Approximate values from a learned model for real and hypothetical materials (not first-principles results):

We ran ML-DFT-r2SCAN on triclinic LiLuIn$_2$S$_4$ (lithium lutetium indium sulfide) (P-1, #2) and found that its high-frequency dielectric constant ε$_∞$ (r2SCAN) is 7.1.
We ran ML-r2SCAN and r2SCAN+rVV10 on orthorhombic barium zirconium sulfide (Cmcm, #63) and found that its ε$_∞$ is 7.8.
When orthorhombic Sr$_2$TeO$_4$ (Pbam, #55) is calculated with ML-DFT-r2SCAN, the high-frequency dielectric constant ε$_∞$ (r2SCAN) is 3.9.
When Hg2Al4GeSnP8 (Pm) is calculated with ML-DFT-r2SCAN, the high-frequency dielectric constant ε$_∞$ (r2SCAN) is 10.
We ran ML-DFT-HSE06 on CsBa2Np3IrO14 (P2221) and found that its ε$_∞$ is 4.5.
We ran ML-DFT-HSE06 on orthorhombic BaGeSi (Pnma, #62) and found that its ε$_∞$ is 10.
When triclinic Cs$_4$SnSr$_3$As$_4$O$_{12}$ (P1, #1) is calculated with ML-DFT-r2SCAN, the high-frequency dielectric constant ε$_∞$ (r2SCAN) is 3.1.
We ran ML-DFT-r2SCAN on orthorhombic Sr$_4$Zr$_3$PdO$_{12}$ (strontium zirconium palladium oxide) (Pna2$_1$, #33) and found that its ε$_∞$ is 5.0.
When Tl2Ge3I9 (C2/m) is calculated with ML-DFT-r2SCAN, the high-frequency dielectric constant ε$_∞$ (r2SCAN) is 6.9.
When La3ScS3O15 (P21/m) is calculated with ML-DFT-r2SCAN, the high-frequency dielectric constant ε$_∞$ (r2SCAN) is 3.2.
We ran ML-DFT-HSE06 on orthorhombic MgAl$_2$TeSe$_3$ (Pnma, #62) and found that its ε$_∞$ is 5.4.
We ran ML-DFT-r2SCAN on tetragonal Be$_2$TiO$_4$ (beryllium titanium oxide) (P4$_3$22, #95) and found that its high-frequency dielectric constant ε$_∞$ (r2SCAN) is 4.3.